| compound | symmetry | functional | universal anisotropy index A^U |
|---|---|---|---|
| triclinic La2Zn4FeAu | P-1 | ML-r²SCAN | 1.92 |
| orthorhombic Y4Sn5In | Imm2 | ML-r²SCAN | 0.81 |
| Al2AsSe | P4/mmm | ML-r²SCAN | 0.273 |
| Sr9ScSn2 | P4/mmm | ML-r²SCAN | 0.68 |
| triclinic Mg3AlNi7Mo4 | P1 | ML-r²SCAN | 0.82 |
| cubic CdNi4Se8 | F-43m | ML-r²SCAN | 0.36 |
| tetragonal CrBe12 | I4/mmm | ML-r²SCAN | 0.133 |
| rhombohedral Ti2GaAg2Sn11Pd4 | R-3m | ML-r²SCAN | 0.37 |